Learned estimates of DFT results:

Within ML-r2SCAN+rVV10 with HSE06 band edges, GaAs(111)B with a ZrSe2(0001) overlayer is found to have a band offset VBM(ZrSe2) − VBM(GaAs) of -0.68 eV.
Within ML-r2SCAN+rVV10 with HSE06 band edges, CaO2(001) with a CoCr2O4(100) overlayer is found to have a band offset VBM(CoCr2O4) − VBM(CaO2) of 0.29 eV.
Fm-3m SrS(100) on P-4m2 InGaAs2(112) [zincblende (110)] was studied in ML-r2SCAN+rVV10 with HSE06 band edges, where its band offset VBM(SrS) − VBM(InGaAs2) equals -1.40 eV.
La2Hf2O7(110) with a NaAlF4(010) overlayer was studied in ML-r2SCAN+rVV10 with HSE06 band edges, where its band offset VBM(NaAlF4) − VBM(La2Hf2O7) equals -3.23 eV.
Y3Al5O12(110) with a Mg2PN3(100) overlayer was studied in ML-r2SCAN+rVV10 with HSE06 band edges, where its band offset VBM(Mg2PN3) − VBM(Y3Al5O12) equals 2.49 eV.
Within ML-r2SCAN+rVV10 with HSE06 band edges, Cu2WS4(001) with a HfSiO4(110) overlayer is found to have a band offset VBM(HfSiO4) − VBM(Cu2WS4) of -2.97 eV.
Si(110) with a Ba2ZnN2(110) overlayer was studied in ML-r2SCAN+rVV10 with HSE06 band edges, where its band offset VBM(Ba2ZnN2) − VBM(Si) equals -0.59 eV.
Within ML-r2SCAN+rVV10 with HSE06 band edges, BaCu2O2(001) with a cubic GaN(110) overlayer is found to have a band offset VBM(GaN) − VBM(BaCu2O2) of -0.24 eV.
Within ML-r2SCAN+rVV10 with HSE06 band edges, SrF2(111) with a BeO(11-20) overlayer is found to have a band offset VBM(BeO) − VBM(SrF2) of 2.12 eV.
Within ML-r2SCAN+rVV10 with HSE06 band edges, cubic PbTiO3(100) with a NaH(100) overlayer is found to have a band offset VBM(NaH) − VBM(PbTiO3) of 0.02 eV.
Fm-3m KF(100) on P42/mnm ZnSb2O6(100) was studied in ML-r2SCAN+rVV10 with HSE06 band edges, where its band offset VBM(KF) − VBM(ZnSb2O6) equals 0.38 eV.
Within ML-r2SCAN+rVV10 with HSE06 band edges, P42/mnm MgF2(100) on P4/nmm BaHCl(001) is found to have a band offset VBM(MgF2) − VBM(BaHCl) of -4.74 eV.